Estimated by a model fitted to DFT

At the surrogate r²SCAN+rVV10 level, rhombohedral Al2O3(01-12) on an orthorhombic Ag2SiO3(010) substrate shows an ideal work of separation of 1.27 J m-2.
According to surrogate r²SCAN+rVV10, I4/mcm Ir3Si(110) on R-3m Bi(0001) has an ideal work of separation of 2.48 J m-2.
According to surrogate r²SCAN+rVV10, Pm-3m BaSnO3(110) on Fm-3m Cs2PbCl6(110) has an ideal work of separation of 0.6 J m-2.
According to surrogate r²SCAN+rVV10, CrB-type TaB(001) on a hexagonal Co(10-10) substrate has an ideal work of separation of 4.18 J m-2.
According to surrogate r²SCAN+rVV10, body-centered tetragonal In(101) on a NaCl-type ThSe(100) substrate has an ideal work of separation of 1.33 J m-2.
At the surrogate r²SCAN+rVV10 level, C40 NbGe2(0001) on a cubic Rb2O(111) substrate (remark: this method failed a lab check: work of separation) shows an ideal work of separation of 0.53 J m-2.
According to surrogate r²SCAN+rVV10, CsCl-type HoHg(110) on an orthorhombic W2C(010) substrate has an ideal work of separation of 3.62 J m-2.
According to surrogate r²SCAN+rVV10, trigonal CaMg2Sb2(0001) on a rhombohedral KTbS2(0001) substrate has an ideal work of separation of 0.27 J m-2.
At the surrogate r²SCAN+rVV10 level, Pbca ZnSb(010) on P63mc KSnAs(10-10) shows an ideal work of separation of 0.55 J m-2.
At the surrogate r²SCAN+rVV10 level, fcc Au(111) on a trigonal GeO2(10-10) substrate (remark: this method failed a lab check: work of separation) shows an ideal work of separation of 1.48 J m-2.
At the surrogate r²SCAN+rVV10 level, P4/mbm YB4(001) on Im-3m Li(110) shows an ideal work of separation of 3.14 J m-2.
At the surrogate r²SCAN+rVV10 level, Im-3m Fe(110) on Pm-3n W(111) shows an ideal work of separation of 5.2 J m-2.
At the surrogate r²SCAN+rVV10 level, Cmc21 MoP2(010) on Fddd RuAl2(101) (remark: this method failed a lab check: work of separation) shows an ideal work of separation of 2.17 J m-2.
According to surrogate r²SCAN+rVV10, Pm-3m ThTe(110) on Pnma LaGaO3(100) (remark: this method failed a lab check: work of separation) has an ideal work of separation of 1.98 J m-2.
At the surrogate r²SCAN+rVV10 level, the ζ-Fe2N-structured V2C(110)/Cu3Au(111) interface (remark: this method has passed no lab check, and failed one on pairs that react) shows an ideal work of separation of 3.31 J m-2.
At the surrogate r²SCAN+rVV10 level, cubic FeNi3(111) on a cubic ScAl3(111) substrate shows an ideal work of separation of 3.8 J m-2.